At the ML-r2SCAN+rVV10 level, a film of TiRu(111) (Pm3̄m) on strontium orthotitanate (001) (I4/mmm) shows a shortest distance across of 1.89 Å.
At the ML-r2SCAN+rVV10 level, a film of calcium(100) (Fm3̄m) on barium zinc oxysulfide (110) (Cmcm) shows a shortest distance across of 2.23 Å.
According to ML-r2SCAN+rVV10, a film of vanadium phosphide (101̄0) (P6₃/mmc) on Ge₂CN₄(100) (Aea2) has a shortest distance across of 1.78 Å.
According to ML-r2SCAN+rVV10, a film of Ba₂TiSi₂O₈(100) (P4bm) on InGaO₃(0001) (P6₃/mmc) has a shortest distance across of 1.83 Å.
According to ML-r2SCAN+rVV10, a film of BaAg₂(121) (Imma) on Te₂SO₇(010) (Pmn2₁) has a shortest distance across of 2.51 Å.
According to ML-r2SCAN+rVV10, a film of Ni₃Sn₄(201̄) (C2/m) on tellurium dioxide (101) (P4₁2₁2) has a shortest distance across of 1.94 Å.
According to ML-r2SCAN+rVV10, a film of titanium silicon carbide (0001) (P6₃/mmc) on barium ditelluride (101) (I4/mcm) has a shortest distance across of 2.68 Å.
According to ML-r2SCAN+rVV10, Cmcm ZrSi2(021) on Fm-3m Mg2Ge(111) has a shortest distance across of 2.54 Å.
According to ML-r2SCAN+rVV10, a film of zinc selenide (110) (F4̄3m) on zinc chloride (010) (Pna2₁) has a shortest distance across of 2.30 Å.
According to ML-r2SCAN+rVV10, a film of AlGaAs₂(100) (P4̄m2) [zincblende (110)] on antimony trisulfide (100) (Pnma) has a shortest distance across of 2.33 Å.
At the ML-r2SCAN+rVV10 level, a film of InGaO₃(0001) (P6₃/mmc) on sodium azide (011̄2) (R3̄m) shows a shortest distance across of 2.05 Å.
According to ML-r2SCAN+rVV10, a film of copper diselenide (010) (Pnnm) on Ca₃Ti₂O₇(100) (Cmc2₁) has a shortest distance across of 2.96 Å.
According to ML-r2SCAN+rVV10, a film of barium triselenide (100) (P4̄2₁m) on titanium monosilicide (001) (Pnma) has a shortest distance across of 2.31 Å.
At the ML-r2SCAN+rVV10 level, P-6m2 WC(10-10) on P-3m1 CaZn2P2(0001) shows a shortest distance across of 2.00 Å.
At the ML-r2SCAN+rVV10 level, a film of LiZn(100) (Fd3̄m) on La₃TaO₇(110) (Cmcm) shows a shortest distance across of 1.83 Å.
According to ML-r2SCAN+rVV10, a film of titanium carbide (100) (Fm3̄m) on zinc ferrite (111) (Fd3̄m) has a shortest distance across of 1.85 Å.
According to ML-r2SCAN+rVV10, a film of indium phosphide (110) (F4̄3m) on palladium(100) (Fm3̄m) has a shortest distance across of 2.22 Å.
At the ML-r2SCAN+rVV10 level, a film of silica(101̄0) (P3₂21) on barium titanate (100) (Amm2), coincidence cell 4 shows a shortest distance across of 1.65 Å.
At the ML-r2SCAN+rVV10 level, a film of niobium monoboride (010) (Cmcm) on BST50(110) (I4mm) [perovskite (100)] shows a shortest distance across of 2.08 Å.
According to ML-r2SCAN+rVV10, a film of calcium sulfide (100) (Fm3̄m) on Nb₂AlC(0001) (P6₃/mmc) has a shortest distance across of 2.60 Å.
According to ML-r2SCAN+rVV10, a film of Ga₃PO₇(112̄0) (R3m) on tellurium trioxide (112̄0) (R3̄c) has a shortest distance across of 1.77 Å.
According to ML-r2SCAN+rVV10, a film of zirconium digermanide (010) (Cmcm) on Sr₂Nb₅O₉(001) (P4/mmm) has a shortest distance across of 2.21 Å.
According to ML-r2SCAN+rVV10, a film of BaHfN₂(001) (P4/nmm) on Ba₃P₂O₈(0001) (R3̄m) has a shortest distance across of 2.81 Å.
At the ML-r2SCAN+rVV10 level, a film of silicon disulfide (100) (Ibam) on cadmium telluride (100) (F4̄3m), coincidence cell 2 shows a shortest distance across of 3.08 Å.